Properties predicted by machine learning for possibly hypothetical materials.

YCu5Zr (C2/m) / ML-DFT (r2SCAN) / interband ε2 (0.5 eV) 87
RuIr5Ga4 (P4/mmm) / ML-DFT (r2SCAN) / interband ε2 (0.5 eV) 66